Surrogate-model predictions

formula & functional & remark & result \\
\hline
TaAs$_2$(20$\bar{1}$)/NbGe$_2$(10$\bar{1}$0) stack & ML-predicted r²SCAN+rVV10 & - & separation work 2.25 J/m2 \\
In(101)/CaWO$_4$(001) (scheelite type) stack & ML-predicted r²SCAN+rVV10 & this method failed a lab check: a work of adhesion's change between two substrates & ideal work of separation (W$_{sep}$) 0.36 J/m2 \\
tetragonal YSi$_2$(001)/Fe$_4$N(110) stack & ML-predicted r²SCAN+rVV10 & - & separation work 3.73 J/m2 \\
Fm-3m HoTe(100) on P4132 Ta3Al2C(100) & ML-predicted r²SCAN+rVV10 & - & separation work 2.03 J/m2 \\